Surrogate-model predictions

crystal & case & method & remark & result \\
\hline
corundum (Al2O3) & N on O's site next to Ta on Al's site & ML-estimated HSE06 & shallow levels aren't counted & +2/+1 level, VBM-referenced 1.15 eV \\
monoclinic HfO2 & copper atom at an interstitial site beside substitutional fluorine on the oxygen sublattice & estimated HSE06 & - & binding energy of the neutral pair 1.45 eV \\